Surrogate-model predictions

ML-estimated HSE06 run on zinc-blende SiC, nearest-neighbor pair of nitrogen in place of one silicon atom and fluorine in place of one silicon atom finished: pair binding energy for a Fermi level at the valence band's top = 0.01 eV
ML-estimated HSE06 run on crystalline InGaZnO4, with Ga and Zn ordered in rows, substitutional Re on the In site and Al at a site normally held by Ga side by side finished: reaction energy gain for Al_Ga(0) + Re_In(+4) → Al_Ga–Re_In(+4) = -0.14 eV
ML-HSE06 run on theta-Al2O3, Cl_O-Ga_Al complex finished: binding energy, neutral complex from neutral partners = 0.51 eV
ML-HSE06 run on β-Ga2O3 (C2/m), complex of the Y-on-Ga substitution and N occupying one O site at nearest-neighbour separation finished: binding energy associated with N_O(+1) + Y_Ga(0) → N_O–Y_Ga(+1) = -0.28 eV
ML-predicted HSE06 run on wurtzite ZnO, C_O-S_O pair finished: binding energy, neutral complex from neutral partners = 0.44 eV
ML-HSE06 run on HfSiO4 (I41/amd), Ba_Hf substitutional defect adjacent to P at a site normally held by Si finished: binding energy of the +1 complex = 0.4 eV
ML-estimated HSE06 run on rutile SnO2 (P42/mnm), K_i defect immediately neighbouring a single Sb atom replacing Sn finished: stabilization energy of the pair in Sb_Sn(+1) + K_i(+1) → Sb_Sn–K_i(+2) = -0.34 eV
ML-estimated HSE06 run on monoclinic HfO2, vacant hafnium site paired with a nitrogen interstitial finished: pair binding energy at total charge -3 = 3.41 eV
estimated HSE06 run on germanium, aluminum at a germanium site next to lutetium substituting for germanium finished: association energy for Al_Ge(-1) + Lu_Ge(-1) → Al_Ge–Lu_Ge(-2) = -0.52 eV
ML-estimated HSE06 run on ZrSiO4 (I41/amd), single K atom replacing Si as a nearest neighbour of an extra Cu atom between lattice sites finished: pair binding energy for a Fermi level at mid-gap = 1.98 eV
ML-predicted HSE06 run on hexagonal La2O3, Mo on La's site next to Y on La's site finished: fixed-charge binding energy for Mo_La(-3) + Y_La(0) → Mo_La–Y_La(-3) = 0.16 eV
estimated HSE06 run on zinc-blende GaAs, F_As-Ti_Ga complex finished: binding energy of the neutral pair = 0.79 eV
ML-predicted HSE06 run on zinc-blende AlAs (F-43m), Se on the As sublattice as a nearest neighbour of substitutional S on the As site finished: binding energy when E_F lies at the conduction band's bottom = 0.09 eV
ML-predicted HSE06 run on rutile GeO2 (P42/mnm), F substituting for O paired with the Ca-on-Ge substitution at nearest-neighbour distance finished: binding energy (positive if they attract) (Ca_Ge(0) + F_O(+1) → Ca_Ge–F_O(+1)) = 0.98 eV
ML-HSE06 run on m-ZrO2, complex of a Ga_Zr substitution and an In atom occupying a Zr site finished: binding energy of the complex formed via Ga_Zr(+1) + In_Zr(0) → Ga_Zr–In_Zr(+1) = 1.3 eV
ML-HSE06 run on rhombohedral LaAlO3, Hf on La's site next to Zr on Al's site finished: binding energy (positive if they attract) (Hf_La(0) + Zr_Al(+1) → Hf_La–Zr_Al(+1)) = 0.29 eV
ML-HSE06 run on silicon, Cu_i defect paired with the Te-on-Si substitution at nearest-neighbour distance finished: binding energy with the Fermi level at mid-gap = -0.02 eV
ML-HSE06 run on alpha-quartz SiO2, Ba on Si's site next to interstitial Cr finished: binding energy (positive if they attract) (Ba_Si(-2) + Cr_i(0) → Ba_Si–Cr_i(-2)) = 0.93 eV
ML-HSE06 run on cubic BAs (F-43m), single As vacancy and Y substituting for B on neighbouring sites finished: binding energy (positive if they attract) (between neutral defects) = 2.3 eV
surrogate HSE06 run on HfZrO4 (Pc), aluminum replacing a hafnium atom next to zinc replacing a hafnium atom, an ordered alloy finished: binding energy in the neutral charge state = 1.21 eV
estimated HSE06 run on cubic diamond (C), Al replacing a C atom paired with an In atom occupying a C site finished: energy lowering upon pairing, Al_C(-1) + In_C(0) → Al_C–In_C(-1) = 0.98 eV
estimated HSE06 run on bulk hexagonal BN, interstitial K in the first coordination shell of interstitial H finished: fixed-charge binding energy for H_i(-1) + K_i(+1) → H_i–K_i(0) = 1.93 eV
ML-predicted HSE06 run on beta-Si3N4, nearest-neighbour configuration of a vacancy left by a missing N atom and Sc substituting for Si finished: pair binding energy at total charge -2 = 0.79 eV
estimated HSE06 run on MgO (Fm-3m), interstitial Li next to an extra H atom between lattice sites finished: energy released by the reaction H_i(-1) + Li_i(+1) → H_i–Li_i(0) = 0.89 eV
ML-HSE06 run on wurtzite GaN (P63mc), Fe on the Ga sublattice paired with Na occupying one Ga site at nearest-neighbour distance finished: binding energy of the +1 complex = 0.46 eV
ML-estimated HSE06 run on bixbyite Sc2O3, complex of substitutional Ga on the O sublattice and I substituting for O finished: binding energy of the +6 complex = -0.27 eV
ML-HSE06 run on bulk 2H-WSe2, interstitial Co next to interstitial Cu finished: binding energy when E_F lies at the valence band's top = -0.26 eV
surrogate HSE06 run on 2H-WS2 (P63/mmc), empty S lattice site paired with substitutional Mn on the W site at nearest-neighbour distance finished: binding energy of the pair in charge state -1 = 0.55 eV
ML-estimated HSE06 run on 2H-MoS2, P in place of one Mo atom paired with a Cu interstitial finished: neutral complex dissociation energy = 1.84 eV
ML-HSE06 run on wurtzite AlN, substitutional hafnium on the aluminum sublattice next to tungsten at an aluminum site finished: binding energy (positive if they attract) (Hf_Al(+1) + W_Al(+1) → Hf_Al–W_Al(+2)) = -0.25 eV
ML-predicted HSE06 run on zinc-blende CdTe (F-43m), nearest-neighbor pair of substitutional Mn on the Cd sublattice and Ag replacing a Cd atom finished: E_B (neutral) = 0.37 eV
ML-estimated HSE06 run on zinc-blende InP (F-43m), S at a site normally held by P and Ge at a site normally held by In on neighbouring sites finished: Fermi-level-dependent binding energy at the conduction band's bottom = -0.26 eV